Estimates for ideal, clean interfaces

R-3 BiI3(0001) on R-3m Bi2Se3(0001) / ML-estimated r2SCAN+rVV10 / ideal work of separation: 0.2 J/m2
P4/nmm WO3(001) covered by Fm-3m ThN(100) / ML-estimated r2SCAN+rVV10 (remark: this method failed a lab check: work of separation) / ideal work of separation: 2.6 J/m2
I4/m Ti4O5(101) on P6/mmm NbB2(10-11) / ML-estimated r2SCAN+rVV10 / ideal work of separation: 2.9 J/m2
P63/mmc Mg(0001) covered by Fd-3m LaRu2(111) / ML-estimated r2SCAN+rVV10 / ideal work of separation: 1.6 J/m2
antifluorite-structured Li2O(111) covered by Ag(111) / ML-estimated r2SCAN+rVV10 (remark: this method failed a lab check: a work of adhesion's change between two substrates) / ideal work of separation: 0.6 J/m2
P6/mmm BaAg5(0001) on R-3c Ga2O3(0001) / ML-estimated r2SCAN+rVV10 (remark: this method failed a lab check: work of separation) / ideal work of separation: 1.7 J/m2
Pm-3n V3Ge(100) on R-3m LiRhO2(10-14) / ML-estimated r2SCAN+rVV10 (remark: this method failed a lab check: work of separation) / ideal work of separation: 3.3 J/m2
Pnma Sr2Ge(001) covered by Cmcm ZrSi2(010) / ML-estimated r2SCAN+rVV10 (remark: this method failed a lab check: work of separation) / ideal work of separation: 1.8 J/m2
B-terminated aluminium diboride-structured ScB2(0001) covered by Ti(0001) / ML-estimated r2SCAN+rVV10 (remark: this method has passed no lab check, and failed one on pairs that react) / ideal work of separation: 7.1 J/m2
TiAl-terminated antiperovskite-structured Ti3AlN(001) covered by Cu(001) / ML-estimated r2SCAN+rVV10 (remark: this method has passed no lab check, and failed one on pairs that react) / ideal work of separation: 3.1 J/m2
I4/mmm Sr4P2O(001) covered by C2/m MgMoO4(010) / ML-estimated r2SCAN+rVV10 / ideal work of separation: 0.5 J/m2
Cmc21 Mg2PN3(100) covered by I41/a BaMoO4(101) / ML-estimated r2SCAN+rVV10 / ideal work of separation: 1.1 J/m2
P-62m Pt2Ge(10-10) covered by Fd-3m HfMo2(100) / ML-estimated r2SCAN+rVV10 / ideal work of separation: 5.1 J/m2
P63/mmc Ho(10-10) covered by Cmcm Zr3AlN(021) / ML-estimated r2SCAN+rVV10 / ideal work of separation: 3.1 J/m2
Fm-3m NdS(100) covered by Fm-3m YSe(100) / ML-estimated r2SCAN+rVV10 / ideal work of separation: 1.4 J/m2
Pm-3m Ti3InN(100) covered by F-43m NiMnSb(111) / ML-estimated r2SCAN+rVV10 / ideal work of separation: 3.1 J/m2
F-43m InAs(111)A covered by I4/mcm CuAl2(110) / ML-estimated r2SCAN+rVV10 (remark: this method failed a lab check: work of separation) / ideal work of separation: 1.6 J/m2
Pm-3m LaPd3(100) covered by I41/amd MoB(001) / ML-estimated r2SCAN+rVV10 / ideal work of separation: 3.5 J/m2
P63/mmc Na3Sb(0001) on P63mc GaN(0001)A / ML-estimated r2SCAN+rVV10 / ideal work of separation: 1.3 J/m2
P-43m Cu3NbS4(110) covered by F-43m LiZnP(110) / ML-estimated r2SCAN+rVV10 / ideal work of separation: 1 J/m2
Fm-3m TbAs(100) covered by Fdd2 Y3Ge5(010) / ML-estimated r2SCAN+rVV10 / ideal work of separation: 1.2 J/m2
F-43m CdSe(110) covered by Pm-3m CoGa(110) / ML-estimated r2SCAN+rVV10 (remark: this method failed a lab check: work of separation) / ideal work of separation: 1.1 J/m2
P21/c SrBiO3(011) covered by P-4m2 AlInAs2(100) [zincblende (110)] / ML-estimated r2SCAN+rVV10 / ideal work of separation: 1.5 J/m2
Fd-3m Fe3O4(110) covered by Fm-3m Ag(111) / ML-estimated r2SCAN+rVV10 / ideal work of separation: 1.2 J/m2